Estimates, from a fitted model

# ML-estimated band gap energy [electron-volts]
Cs3Sb0.27As1.73Cl9 2.93
Zn2AgAlS4 3.25
Al2IBi3Se7 1.23
SrAg2Al0.15Sn0.85Se4 1.31
EuAg2SnSe4 1.53
Sr4Pb3SbO12 2.18
Li2ZnS3.8Se0.2Sn 2.78
Sr2PSe2O10 5.10